HfO₂(010) (Pbca) on a monoclinic Y₂MoO₆(010) substrate / ML-r2SCAN+rVV10 with HSE06 band edges / VBO (film − the substrate): -0.56 eV
ordered Ba₀.₅Ca₀.₅Se in R3̄m, (101̄7) facet / ML-r2SCAN / γ_surf: 0.51 J m⁻²